Predictions of a model fitted to DFT for real and hypothetical materials (not simulated directly):

crystal & symmetry & case & functional & remark & result \\
\hline
As2 Gd1 O2 Y1 Zn2 & P4mm, tetragonal & - & ML-r2SCANh & without LO-TO splitting & maximum zone-center phonon frequency (no LO-TO splitting) 491 cm⁻¹ \\
melt-quenched amorphous Se₅₃S₂₈As₁₄Sb₅ & - & - & an ML model of a learned potential & - & density (d) 3.75 g/cm^3 \\
amorphous Hf₀.₇Nb₀.₃O₂.₁₅ in contact with 1L-WS₂ & - & - & ML-r2SCAN with hybrid band edges & a learned potential made the glass; this method failed a lab check & conduction band offset (CBO, Hf₀.₇Nb₀.₃O₂.₁₅ minus WS₂) 0.88 eV \\
Al1 As4 In3 & P4̄3m, cubic & aluminum diffusing interstitially, ion charge: 3, path: the easiest & ML-HSE06 on a learned potential's paths & - & Em 1.31 eV \\
amorphous Hf52Al34La14 oxide & - & - & ML-r2SCAN with HSE06's shift & a learned potential made the glass; this method failed a lab check & predicted Tauc band gap 5.70 eV \\
Fe1 Mn1 Ta4 & P4/mmm, tetragonal & (100) surface plane & ML-DFT (r2SCAN) & - & work function 3.89 eV \\
Rh(100) (Fm3̄m) on a Cu₂WS₄(001) (I4̄2m) substrate & - & - & ML-r2SCAN+rVV10 with HSE06 band edges & this method failed a lab check & n-type Schottky barrier height 0.91 eV \\
amorphous Al44Sn37Hf19 oxide & - & - & ML-r2SCAN+rVV10 & a learned potential made the glass & mass per unit volume 6.02 g/cm^3 \\